Machine-learning estimates, not calculations

Task: estimate the ML-predicted HSE06 result for the nearest-neighbour pair of the Si-on-Zr substitution and Be occupying one Zr site in monoclinic ZrO2 in P21/c (remark: shallow levels aren't counted).
Answer: transition level above valence band (0/-2) 1.59 eV